Estimates for ideal, clean interfaces

- C2/m Gd3BiO3(100) on Fm-3m NaCl(100): ML-r2SCAN+rVV10 work of separation 0.41 J/m²
- hexagonal Sr(0001) grown on rhombohedral Ca₂AsI(0001): ML-r2SCAN+rVV10 (remark: this method failed a lab check: work of separation) work of separation 0.41 J/m²
- I4/mmm Mn2Au(001) on Fm-3m CdO(100): ML-r2SCAN+rVV10 (remark: this method failed a lab check: work of separation) work of separation 2.7 J/m²
- orthorhombic SrBi₂Ta₂O₉(100) grown on rhombohedral SmSI(0001): ML-r2SCAN+rVV10 work of separation 0.27 J/m²
- Pd(001) bonded to orthorhombic perovskite-type LaInO₃(010): ML-r2SCAN+rVV10 (remark: this method failed a lab check: a work of adhesion's change between two substrates) work of separation 2.06 J/m²
- RuAl(110) on TiAl-ended Ti3AlN(111) (antiperovskite structure): ML-r2SCAN+rVV10 (remark: this method has passed no lab check, and failed one on pairs that react) work of separation 4.85 J/m²
- tetragonal W₂B(001) grown on cubic Rh(100): ML-r2SCAN+rVV10 work of separation 6.86 J/m²
- hexagonal Ru(101̄0) grown on tetragonal NbPd₃(101): ML-r2SCAN+rVV10 work of separation 5.93 J/m²
- I41md NbAs(001) on Fd-3m Ge(111): ML-r2SCAN+rVV10 (remark: this method failed a lab check: work of separation) work of separation 3.2 J/m²
- Y(0001) bonded to ζ-Fe2N-type W₂C(111): ML-r2SCAN+rVV10 (remark: this method has passed no lab check, and failed one on pairs that react) work of separation 3.42 J/m²
- P21/m HfSe3(10-1) on P63mc GaN(11-20): ML-r2SCAN+rVV10 work of separation 0.41 J/m²
- hexagonal NbSi₂(101̄1) grown on rhombohedral LiPb(101̄1): ML-r2SCAN+rVV10 work of separation 1.62 J/m²
- hexagonal V₂AlC(0001) grown on monoclinic CaGa₄O₇(110): ML-r2SCAN+rVV10 (remark: this method failed a lab check: work of separation) work of separation 3.01 J/m²
- cubic ScPd₃(100) grown on cubic BaS(100): ML-r2SCAN+rVV10 (remark: this method failed a lab check: work of separation) work of separation 1.16 J/m²
- monoclinic BiO₂(111) grown on orthorhombic K₂Se₃(110): ML-r2SCAN+rVV10 work of separation 0.7 J/m²
- cubic CoAl(100) grown on orthorhombic In₄Se₃(010): ML-r2SCAN+rVV10 (remark: this method failed a lab check: work of separation) work of separation 1.73 J/m²
- tetragonal YSi₂(001) grown on hexagonal Zr₅Ge₃(101̄0): ML-r2SCAN+rVV10 work of separation 3.26 J/m²
- hexagonal Os(101̄1) grown on cubic LaBi(100): ML-r2SCAN+rVV10 work of separation 2.6 J/m²
- P-6m2 MoP(10-11) on C2/m CuAl(10-1): ML-r2SCAN+rVV10 work of separation 3.39 J/m²
- hexagonal Ti₂GaC(0001) grown on hexagonal SrAgP(0001): ML-r2SCAN+rVV10 (remark: this method failed a lab check: work of separation) work of separation 2.87 J/m²
- hexagonal La(0001) grown on trigonal CaZn₂As₂(0001): ML-r2SCAN+rVV10 (remark: this method failed a lab check: work of separation) work of separation 2.04 J/m²
- Au(111) bonded to C(0001) (graphite type): ML-r2SCAN+rVV10 (remark: this method failed its lab check) work of separation 0.47 J/m²
- orthorhombic FeAl₃Si₂(001) grown on tetragonal Sr₂ZnN₂(001): ML-r2SCAN+rVV10 (remark: this method failed a lab check: work of separation) work of separation 1.69 J/m²
- V(110) bonded to C-terminated tungsten carbide-type WC(0001): ML-r2SCAN+rVV10 (remark: this method has passed no lab check, and failed one on pairs that react) work of separation 9.37 J/m²
- cubic BN(110) grown on orthorhombic CdP₂(110): ML-r2SCAN+rVV10 work of separation 0.53 J/m²
- tetragonal Sn(110) grown on cubic Ti₃InN(110): ML-r2SCAN+rVV10 work of separation 3.39 J/m²
- tetragonal NbAs(001) grown on monoclinic NbAs₂(201̄): ML-r2SCAN+rVV10 work of separation 3.91 J/m²
- P63/mmc Nd(0001) on P6/mmm ThNi2(10-10): ML-r2SCAN+rVV10 work of separation 3.33 J/m²
- cubic ZnFe₂O₄(100) grown on cubic Ba₂MgWO₆(100): ML-r2SCAN+rVV10 work of separation 1.87 J/m²
- P63/mmc V2AlC(0001) on Pn-3m Cu2O(111): ML-r2SCAN+rVV10 (remark: this method failed a lab check: work of separation) work of separation 3.91 J/m²
- Sr(111) bonded to anti-rutile-type Ti₂N(110): ML-r2SCAN+rVV10 (remark: this method has passed no lab check, and failed one on pairs that react) work of separation 1.62 J/m²
- orthorhombic Ag₅SbS₄(010) grown on rhombohedral Ca₂PI(0001): ML-r2SCAN+rVV10 work of separation 0.37 J/m²